Estimates from a network trained on simulations for known or invented materials (not first-principles results):

## cubic Ca3Nb6VN3 [I4_132]
ML-r2SCAN results
total magnetic moment per atom: 0.001 μB per atom

## HfMoO [P-62m]
ML-r2SCAN results
maximum ρλ over the transport axes: 60 ×10⁻¹⁶ Ω m²

## triclinic Si10H12O3N2 [P1]
ML-r2SCAN + spin-orbit coupling results
VB spin splitting: 0.02 meV

## tetragonal NaPd3H2 [P4/mmm]
ML-r2SCAN results
maximum ρλ over the transport axes: 18.3 ×10⁻¹⁶ Ω m²

## tetragonal Cu2MgSnTe4 [P-42m]
ML-r2SCAN+rVV10 results
C12: 38 GPa

## tetragonal NbPdAl2 [P4/mmm]
ML-r2SCAN results
energy width ΔE of the hyperbolic window: 0.000 eV

## orthorhombic BaLaAuSeS2 [Cmcm], neutral V_{Ba} center
ML-r2SCAN+rVV10 results
vacancy-induced Δμ_tot: 0.009 Bohr magnetons

## orthorhombic MgPdZn [Cmcm]
ML-r2SCAN results
P-wave velocity VP: 4.64 km s⁻¹

## rhombohedral SrSnO2 [R-3m]
ML-r2SCAN+rVV10 shifted to the HSE06 gap results
refractive index at 589 nm: 2.50

## ZnMoO3 [Cmc21]
ML-r2SCAN results
universal anisotropic index: 0.96

## LuRh2(100) (Fd-3m)/AlInN2(010) (Pmc2_1) [wurtzite (10-10)]
ML-r2SCAN+rVV10 with HSE06 band edges results
remark: this method failed a lab check
Schottky barrier to the valence band: 1.70 eV

## orthorhombic Ta18ZnIr6Rh2 [Pmmm]
ML-r2SCAN results
interband ε2 at 0.5 eV: 87